Machine-learning estimates, not calculations

| Crystal | Space group | Case | Theory | Result |
|---|---|---|---|---|
| silicon | - | complex of platinum substituting for silicon and an extra, interstitial nitrogen atom | ML-predicted HSE06 | binding energy (attraction positive) for Pt_Si(-1) + N_i(0) → Pt_Si–N_i(-1) 1.62 eV |
| h-BN | P63/mmc | Br_N-Si_B pair | ML-estimated HSE06 | binding energy of the +1 complex 2.64 eV |
| β-Si3N4 | P63/m | nearest-neighbour configuration of the Ti_Si substitutional defect and one Li atom in place of a host Si atom | surrogate HSE06 | binding energy (positive if they attract) (Li_Si(+1) + Ti_Si(0) → Li_Si–Ti_Si(+1)) 0.52 eV |
| β-Ga2O3 | - | nearest-neighbour configuration of the S-on-O substitution and substitutional Ta on the Ga site | ML-HSE06 | stabilization energy of the pair in S_O(0) + Ta_Ga(0) → S_O–Ta_Ga(0) -0.06 eV |
| wurtzite AlN | - | As on N's site next to interstitial N | ML-estimated HSE06 | Fermi-level-dependent binding energy at mid-gap 0.53 eV |
| tungstenite (tungsten disulphide) | #194 | defect pair of substitutional Nb on the W site and interstitial vanadium | estimated HSE | binding energy of the complex ((Nb_W-vanadiumᵢ)• formed from Nb_W′ + vanadiumᵢ••, positive if bound) 1.07 eV |
| quartz (SiO2) | P3221 | V_Si-Cu_i complex | ML-HSE06 | binding energy (positive if they attract) (Fermi level at the valence band's top) 1.34 eV |
| monoclinic HfO2 | P21/c | Be on Hf's site next to interstitial H | estimated HSE06 | binding energy associated with Be_Hf(-2) + H_i(+1) → Be_Hf–H_i(-1) 1.56 eV |
| sphalerite (ZnS) | - | nearest-neighbor pair of interstitial F and B substituting for Zn | ML-estimated HSE06 | neutral binding energy 3.6 eV |
| monoclinic ZrO2 | - | first-neighbour pair formed by Zn occupying one Zr site and the V_O defect | ML-estimated HSE06 | complex binding energy with E_F at the host's own trapped hole's level 0.72 eV |
| wurtzite GaN | - | substitutional Sn on the Ga site immediately neighbouring the Cu interstitial | ML-estimated HSE06 | binding energy with pair and constituents neutral 0.93 eV |
| 4H-SiC | - | Cl atom occupying a C site paired with an In_C substitution | surrogate HSE06 | pair binding energy (Cl_C(+3) + In_C(0) → Cl_C–In_C(+3)) 0.42 eV |
| zircon, ZrSiO4 | - | Ga_Zr-Mo_Zr pair | ML-estimated HSE06 | binding energy for E_F pinned at mid-gap 0.4 eV |
| bixbyite Sc2O3 | - | Ge replacing a Sc atom next to a Li interstitial | estimated HSE06 | defect-pair binding energy for Ge_Sc(-1) + Li_i(+1) → Ge_Sc–Li_i(0) 0.67 eV |
| HfSiO4 | I41/amd | nearest-neighbor pair of a C interstitial and Zn on the Si site | ML-estimated HSE06 | binding energy for Zn_Si(-2) + C_i(-2) → Zn_Si–C_i(-4) -1.18 eV |
| zinc-blende SiGe | F-43m | nearest-neighbor pair of interstitial F and Be on the Si site, an ordered alloy | ML-HSE06 | binding energy at E_F = mid-gap 0.78 eV |
| theta-Al2O3 | C2/m | Be on the Al sublattice in the first coordination shell of the Cr interstitial | surrogate HSE06 | binding energy evaluated at the valence band's top 1.24 eV |
| Hf0.5Zr0.5O2 in hafnia's polar orthorhombic form, with Hf and Zr in alternate (001) planes | - | nearest-neighbour configuration of Ga occupying one Hf site and the B_Hf substitutional defect | ML-HSE06 | binding energy of the pair in charge state 0 1.13 eV |
| rhombohedral LaAlO3 | - | Fe_La substitutional defect with N substituting for O as its nearest neighbour | ML-estimated HSE06 | pair binding energy at total charge -2 0.26 eV |
| zinc-blende GaAs | F-43m | extra Mn atom between lattice sites adjacent to interstitial H | ML-estimated HSE06 | binding energy, neutral complex from neutral partners 1.76 eV |
| rutile SnO2 | - | phosphorus on the oxygen site paired with a V_Sn vacancy | ML-predicted HSE06 | binding energy (positive if they attract) (P_O(+1) + v_Sn(0) → P_O–v_Sn(+1)) 6.88 eV |
| Cu2O | Pn-3m | F on O's site next to interstitial vanadium (V, which isn't a vacancy) | estimated DFT-HSE06 | binding energy of the complex (neutral pair from neutral constituents, positive if bound) 1.78 eV |
| diamond-cubic Ge | Fd-3m | Bi on Ge's site next to interstitial Cu | estimated HSE06 | binding energy (positive if they attract) (Fermi level at mid-gap) -0.32 eV |
| crystalline InGaZnO4, with Ga and Zn ordered in rows | - | nearest-neighbor pair of a fluorine interstitial and a Si_Zn substitution | ML-HSE06 | charge-neutral pair binding energy 2.92 eV |
| zinc-blende BAs | - | F_As substitution paired with an O_i interstitial | ML-estimated HSE06 | binding energy (positive if they attract) (F_As(-2) + O_i(0) → F_As–O_i(-2)) 1.46 eV |
| α-SnO | - | C on O's site next to a vacancy of Sn | ML-estimated HSE06 | binding energy for C_O(+4) + v_Sn(-2) + h⁺ → C_O–v_Sn(+3) 4.01 eV |
| 2H-MoS2 | P63/mmc | vacancy left by a missing Mo atom and a single Na interstitial side by side | ML-predicted HSE06 | fixed-charge binding energy for v_Mo(-3) + Na_i(+1) → v_Mo–Na_i(-2) 1.85 eV |
| bulk 2H-WSe2 | - | Zn_W-Na_i complex | ML-estimated HSE06 | energy gain upon Zn_W(-4) + Na_i(+1) → Zn_W–Na_i(-3) 1.55 eV |
| zinc-blende InP | - | Al_In substitutional defect with the As-on-In substitution as its nearest neighbour | ML-estimated HSE06 | binding energy (positive if they attract) (Al_In(0) + As_In(+2) → Al_In–As_In(+2)) -0.02 eV |
| quartz-type GeO2 | - | Ta-on-Ge substitution next to Y substituting for Ge | ML-estimated HSE06 | energy gain upon Ta_Ge(+1) + Y_Ge(+1) → Ta_Ge–Y_Ge(+2) 0.16 eV |
| bixbyite Y2O3 | - | nearest-neighbour pair of Mn at an interstitial site and a single Ni interstitial | ML-estimated HSE06 | binding energy for Mn_i(+1) + Ni_i(0) → Mn_i–Ni_i(+1) 0.47 eV |
| bixbyite In2O3 | Ia-3 | nearest-neighbor pair of In in place of one O atom and Br substituting for O | estimated HSE06 | binding energy (positive if they attract) (Br_O(+1) + In_O(+1) → Br_O–In_O(+2)) 0.35 eV |